Surrogate-model predictions

Formula; Space group; System; Functional; Remark; Result
cubic gallium arsenide; -; calcium-silver pair (CaGa–AgGa); ML-estimated HSE; shallow levels aren't counted; acceptor level (0/-) above Ev 0.12 eV
rock-salt magnesium oxide; -; interstitial vanadium atom paired with chlorine on the oxygen site; ML-HSE; shallow levels aren't counted; double donor level (2+/+) above Ev 4.96 eV
carbon (C); #227; nitrogen-boron pair (N_{i}–B_{C}); ML-HSE; shallow levels aren't counted; donor level (+/0) above Ev 0.14 eV
zircon-type hafnium silicate; -; fluorine-arsenic pair (FO–AsSi); surrogate HSE; shallow levels aren't counted; transition level (2-/4-) above Ev 6.71 eV
ferroelectric orthorhombic hafnium oxide; -; cobalt-vacancy pair (Co_{i}–Vac_{O}); ML-estimated HSE; shallow levels aren't counted; transition level (3-/4-) above Ev 6.06 eV
α-quartz SiO2; P3221; C on O's site next to Sc on Si's site; surrogate HSE; shallow levels aren't counted; triple acceptor level (2-/3-) above Ev 6.14 eV
wurtzite zinc oxide; #186; manganese-carbon pair (Mn_{i}–C_{i}); ML-estimated HSE; shallow levels aren't counted; double donor level (2+/+) above Ev 1.33 eV
2H-molybdenum disulfide; -; titanium-scandium pair (TiMo–ScMo); ML-predicted HSE; shallow levels aren't counted; double acceptor level (-/2-) above Ev 0.5 eV
cubic boron nitride; -; silicon-fluorine pair (SiB–FN); surrogate HSE; shallow levels aren't counted; donor level (+/0) above Ev 4.33 eV
cubic indium oxide; -; zirconium-sulfur pair (ZrIn–SO); surrogate HSE; shallow levels aren't counted; transition level (7+/5+) above Ev 0.53 eV
α-Al2O3; R-3c; Br on O's site next to a vacancy of Al; ML-predicted HSE; shallow levels aren't counted; donor level (+/0) above Ev 1.28 eV
wurtzite aluminum nitride; -; zinc-iron pair (ZnAl–FeAl); surrogate HSE; shallow levels aren't counted; double acceptor level (-/2-) above Ev 3.99 eV
diamond cubic silicon; -; palladium–vacancy pair (VSi–PdSi); ML-HSE; shallow levels aren't counted; double acceptor level (-/2-) above Ev 0.82 eV
monoclinic zirconia; #14; silicon-germanium pair (SiZr–GeZr); surrogate HSE; shallow levels aren't counted; transition level (3-/4-) above Ev 5.2 eV
germanium-I; -; carbon-vacancy pair (C_{i}–Vac_{Ge}); surrogate HSE; shallow levels aren't counted; double acceptor level (-/2-) above Ev 0.52 eV
2H-WSe2; P63/mmc; Na on W's site next to O on Se's site; surrogate HSE; shallow levels aren't counted; donor level (+/0) above Ev 0.02 eV
zinc-blende gallium phosphide; -; vacancy-fluorine pair (VP–FP); ML-predicted HSE; shallow levels aren't counted; donor level (+/0) above Ev 1.09 eV
rhombohedral lanthanum aluminate; #167; zinc-scandium pair (ZnAl–ScLa); estimated HSE; shallow levels aren't counted; donor level (+/0) above Ev 0.52 eV
CaF2; Fm-3m; P on F's site next to interstitial Na; ML-predicted HSE; shallow levels aren't counted; triple donor level (3+/2+) above Ev 3.17 eV
beta-silicon nitride; -; iron-silicon pair (Fe_{i}–Si_{N}); ML-predicted HSE; shallow levels aren't counted; triple acceptor level (2-/3-) above Ev 5.57 eV
zircon (ZrSiO4); -; vacancy-niobium pair (VSi–NbSi); ML-predicted HSE; shallow levels aren't counted; transition level (0/3-) above Ev 2.7 eV
ordered Hf0.5Zr0.5O2; #7; oxygen-barium pair (OZr–BaZr), an ordered alloy; surrogate HSE; shallow levels aren't counted; triple acceptor level (2-/3-) above Ev 3.47 eV
beta-Ga2O3; C2/m; Li on Ga's site next to Te on O's site; estimated HSE; shallow levels aren't counted; acceptor level (0/-) above Ev 2.62 eV